Machine-learning estimates, not calculations

Formula & Method & Remark & Work of separation [J/m²] \\
\hline
Ta2GaC (0001) deposited on P (010) & ML-predicted r2SCAN+rVV10 & this method failed a lab check: work of separation & 2.95 \\